Surrogate-model predictions for materials that may not exist (not calculations).

ML-r2SCAN+U run on Ba2NiO4 (P21/c, monoclinic) finished: effective mass of electrons = 18.1 m₀
ML-r2SCAN+rVV10 run on 2L-SiAs (remark: this method failed a lab check) finished: reversible work of separation per unit interface area = 0.257 J m-2
ML-HSE06 run on C14H21N3OS (P-1) finished: estimated electronic band gap = 4.14 eV
ML-r2SCAN+rVV10 run on Ag3Br6In (C2/c, monoclinic) finished: hole eff. mass = 2.00 m₀
ML-r2SCAN run on Pt3Pb/Si(110) Schottky contact finished: γ_int = -2.35 J m-2
ML-r2SCAN run on Sr8Ca7PdO16 (P63/mmc) finished: effective mass of electrons = 14.1 m₀
ML-r2SCAN run on MnCu4Pt2Rh (Immm) finished: incompressibility = 190 GPa
ML-r2SCAN+rVV10 run on SnO(001) (P4/nmm)/InGaAs2(100) (P-4m2) [zincblende (110)] interface, fit 4 (remark: this method failed a lab check) finished: work of separation (WoS) = 0.38 J m-2
ML-r2SCAN run on AlCa2Zn (Amm2, orthorhombic) finished: estimated electronic band gap = 0.00 eV
ML-r2SCAN run on Ru5Ga6 (Immm) finished: Drude plasma frequency = 4.05 eV
ML-r2SCAN with HSE06 band edges run on CaO8V2Zr (I-4m2, tetragonal), N-on-O substitution (remark: further charges may be stable) finished: (+/0) level relative to the valence band maximum = 1.46 eV
ML-r2SCAN+rVV10 run on amorphous Si75P20H5 at 2.420 g/cm³ (remark: a learned potential made the glass) finished: E_form = 0.18 eV atom⁻¹